Machine-learning estimates, not calculations

At the estimated r2SCAN+rVV10 level, a film of NbSe3(10-1) on Y2Si2O7(010) (remark: this method failed a lab check: work of separation) shows a work of separation (WoS) of 0.44 J/m2.
At the estimated r2SCAN+rVV10 level, a film of TbTe(100) on KErTe2(10-11) (remark: this method failed a lab check: work of separation) shows a work of separation (WoS) of 0.46 J/m2.
At the estimated r2SCAN+rVV10 level, Mg(0001) in contact with NbSi2(0001) (remark: this method has passed no lab check, and failed one on pairs that react) shows an interfacial cleavage energy of 2.07 J/m2.
At the estimated r2SCAN+rVV10 level, CuPd(110) in contact with Sr-terminated SrMoO3(001) (remark: this method has passed no lab check, and failed one on pairs that react) shows an interfacial cleavage energy of 1.53 J/m2.
At the estimated r2SCAN+rVV10 level, a film of VN(100) on NdMg2(111) shows a work of separation (WoS) of 2.04 J/m2.
According to estimated r2SCAN+rVV10, a film of Ni3Sn4(001) on Pt2Si(100) has a work of separation (WoS) of 2.61 J/m2.
At the estimated r2SCAN+rVV10 level, P4/mbm Mo3B2(201) on Fd-3m ZnFe2O4(110) (remark: this method failed a lab check: work of separation) shows a work of separation (WoS) of 2.54 J/m2.
At the estimated r2SCAN+rVV10 level, a film of TmAu(100) on NiSb2(101) shows a work of separation (WoS) of 2.42 J/m2.
According to estimated r2SCAN+rVV10, a film of Mo2C(101) on Co2Si(100) has a work of separation (WoS) of 5.36 J/m2.
According to estimated r2SCAN+rVV10, Zr(0001) in contact with Mo2C(111) (remark: this method has passed no lab check, and failed one on pairs that react) has an interfacial cleavage energy of 4.33 J/m2.
According to estimated r2SCAN+rVV10, a film of Pd3Te2(010) on Ba2PbO4(001) (remark: this method failed a lab check: work of separation) has a work of separation (WoS) of 0.96 J/m2.
According to estimated r2SCAN+rVV10, a film of Sr3SnO(100) on LiPb(11-20) has a work of separation (WoS) of 1.15 J/m2.
According to estimated r2SCAN+rVV10, a film of ZrRu(110) on CuInO2(01-12) (remark: this method failed a lab check: work of separation) has a work of separation (WoS) of 2.76 J/m2.
According to estimated r2SCAN+rVV10, a film of Sn(110) on MnTe(0001) (remark: this method failed a lab check: work of separation) has a work of separation (WoS) of 0.64 J/m2.
According to estimated r2SCAN+rVV10, I4/mmm La2O2Te(103) on Pm-3m CsAu(110) has a work of separation (WoS) of 0.56 J/m2.
According to estimated r2SCAN+rVV10, a film of CdZnTe2(100) [zincblende (110)] on GeSe(100) has a work of separation (WoS) of 0.28 J/m2.
At the estimated r2SCAN+rVV10 level, P63/mmc WSe2(0001) on I-42d CuAlTe2(110) shows a work of separation (WoS) of 0.22 J/m2.
At the estimated r2SCAN+rVV10 level, a film of MoB(001) on MgO2H2(0001) (remark: this method failed a lab check: work of separation) shows a work of separation (WoS) of 0.41 J/m2.
According to estimated r2SCAN+rVV10, Cmcm VB(010) on Pmc21 AlGaN2(010) [wurtzite (10-10)] (remark: this method failed a lab check: work of separation) has a work of separation (WoS) of 2.86 J/m2.
At the estimated r2SCAN+rVV10 level, R-3m Pt2Te3(0001) on Fm-3m PtIn2(111) shows a work of separation (WoS) of 0.68 J/m2.
According to estimated r2SCAN+rVV10, a film of PdCu3(100) on CoGe(100) has a work of separation (WoS) of 2.98 J/m2.
According to estimated r2SCAN+rVV10, a film of TiAl3(001) on CoAsS(100) (remark: this method failed a lab check: work of separation) has a work of separation (WoS) of 2.7 J/m2.
At the estimated r2SCAN+rVV10 level, a film of Ir2Si(001) on CoPt(001) shows a work of separation (WoS) of 4.24 J/m2.
According to estimated r2SCAN+rVV10, Rh(111) on HfC(001) (rock salt structure) (remark: this method has passed no lab check, and failed one on pairs that react) has an interfacial cleavage energy of 3.8 J/m2.